# Properties predicted by machine learning for real and hypothetical materials

formula, space group, functional, electronic dipole polarizability [Å³ per formula unit]
As2BaNiO7, P21/c, ML-HSE06, 15.4
RuP2, Pnnm, ML-HSE06, 8.4
Ba2TaFeBi2O9, P21/c, ML-r2SCAN+U and HSE06, 31.0
GdNdO3, P-1, ML-HSE06, 9.2
In2O12Si3Zn3, Ia-3d, ML-HSE06, 22.0
B2F7Rb, P1, ML-r²SCAN, 7.0
Ga2S2Te, C2/m, ML-r2SCAN and r2SCAN+rVV10, 19.7
zinc silicate phase II, -, ML-HSE06, 7.5
Cs3PtF7, P4/mbm, ML-r²SCAN, 16.4
BaBr2CuO3Si, Pbcm, ML-HSE06, 16.6
TbBO3, Pnma, ML-r²SCAN, 5.80
Al24Ge5O48Tc, P2/m, ML-HSE06, 44.9
Na2PS4Sb, P1, ML-r2SCAN and r2SCAN+rVV10, 27.2
CaV2O4, Fddd, ML-HSE06, 10.2
Ba10O41Sn14W, P213, ML-HSE06, 64.6
FLiSSr, P4/nmm, ML-r²SCAN, 7.3